Estimates for ideal, clean interfaces

When Ag(111) on NbN(001) (rock salt structure) is calculated with surrogate r2SCAN+rVV10 (remark: this method has passed no lab check, and failed one on pairs that react), the interfacial work of separation is 1.63 J/m².
We ran surrogate r2SCAN+rVV10 on Au(110) on a Rb2O(111) substrate (remark: this method failed a lab check: work of separation) and found that its interfacial work of separation is 0.75 J/m².
When PdGe(101) on a HoRh(110) substrate is calculated with surrogate r2SCAN+rVV10, the interfacial work of separation is 2.77 J/m².
When P42/nmc Nb4O5(201) on P-3m1 NiTe2(0001) is calculated with surrogate r2SCAN+rVV10, the interfacial work of separation is 1.43 J/m².